Properties predicted by machine learning for known or invented materials (not simulated directly):

tetragonal Cs₂BeH₄ (space group I4/mmm, tetragonal), Be antisite on the Cs site (BeCs) by ML-r²SCAN with HSE06 band edges (remark: further charges may be stable) → transition level ε(0/−) measured down from the CBM 0.94 eV
orthorhombic ScSCl (space group Pmmn, orthorhombic), vacant S site (VS) by ML-r²SCAN+rVV10 with HSE06 band edges (remark: further charges may be stable) → transition level ε(0/−) measured down from the CBM 0.14 eV
SrS3 (space group Aea2), N on S's site by ML-DD-RSH-CAM (remark: further charges may be stable) → transition level ε(0/−) measured down from the CBM 0.88 eV
BaGeTeSe6 (space group P312), interstitial Se by ML-HSE06 (remark: further charges may be stable) → transition level ε(0/−) measured down from the CBM 0.21 eV
rhombohedral CdAlBiTe (space group R3m, rhombohedral), Bi antisite on the Cd site (BiCd) by ML-DD-RSH-CAM (remark: further charges may be stable) → transition level ε(0/−) measured down from the CBM 0.01 eV
monoclinic RaTiSiTeO₈ (space group C2/m, monoclinic), N substituting for O (NO) by ML-DD-RSH-CAM (remark: further charges may be stable) → transition level ε(0/−) measured down from the CBM 2.59 eV
monoclinic C₁₀H₁₄Au₂I₂N₄Se₂ (space group P2₁/c, monoclinic), vacant I site (VI) by ML-DD-RSH-CAM (remark: further charges may be stable) → transition level ε(0/−) measured down from the CBM 1.27 eV
monoclinic Mg₃TeSe₂ (space group Cc, monoclinic), Li substituting for Mg (LiMg) by ML-r²SCAN+rVV10 with HSE06 band edges (remark: further charges may be stable) → transition level ε(0/−) measured down from the CBM 2.42 eV